Estimates for ideal, clean interfaces

## film of tetragonal CuBSe2(110) on rhombohedral BaSnF6(01-12)
estimated r²SCAN+rVV10 results
work of separation W_sep: 0.35 J/m^2

## Cu(001) deposited on MoB(110)
estimated r²SCAN+rVV10 results
remark: this method has passed no lab check, and failed one on pairs that react
work of separation W_sep: 3.33 J/m^2

## Pm-3m KMgH3(100) on R-3m CaCN2(11-20)
estimated r²SCAN+rVV10 results
work of separation W_sep: 0.39 J/m^2

## film of hexagonal Nb2GaC(0001) on cubic Rb2Te(111)
estimated r²SCAN+rVV10 results
remark: this method failed a lab check: work of separation
work of separation W_sep: 1.15 J/m^2